Estimates, from a fitted model

For each compound: ML-estimated work function φ [eV]; ML-estimated volume per atom [Å³ per atom]; ML-estimated shear modulus G [GPa]
La$_{0.76}$Sr$_{0.24}$B$_6$ is 2.5 10.31 131
Fe$_{2.31}$Au$_{1.69}$ is 4.4 14.40 46.7
SbTeS$_2$F$_6$ is 5.6 19.40 8.2
BaCoSeF is 3.5 20.3 28.0
CuBi(RhO3)2 is 5.3 11.39 58
S6Sr is 4.9 24.7 11.3
Pt$_2$Ge is 5.1 16.12 54
Cu$_2$Bi is 4.4 17.13 31.8